Predictions of a model fitted to DFT for possibly hypothetical materials

Compound  Space group  Functional  Predicted band gap with SOC [eV]
Ag3Rh2IrIn3  Cmc2_1, #36  ML-r²SCAN  0.00
Ba2Bi3RhI2O15  P64  ML-HSE06  3.07
AlHfIr2  P4/mmm, #123  ML-r²SCAN  0.00
Sr9Sn3C2  P-3m1, #164  ML-r²SCAN  0.00
Ba2SnBi5  Cmmm, #65  ML-r2SCAN+rVV10  0.00
Mg2IrWO6  P-1  ML-r2SCAN+U  0.93
CoMg2Pt  Pnma, #62  ML-r²SCAN  0.00
FrLiHgS2  C2/c, #15  ML-HSE06  3.13
CsKNa3TlI6  C2/m, #12  ML-r2SCAN+rVV10  3.42
Li2Mg2PaO7  Cm, #8  ML-r2SCAN+U  1.56
CuPd2Pt  P4/mmm, #123  ML-r²SCAN  0.00
Ra2V2O5(CO3)2  P-1, #2  ML-HSE06  4.16
K3Sr6U3Co2F30  P-1  ML-r2SCAN+U  1.14
Fr2HgI4  I4/mmm  ML-r²SCAN  0.91
KPa(AsO4)2  I-4m2, #119  ML-HSE06  4.52
TlK2PuO5  Immm  ML-r2SCAN+U  1.34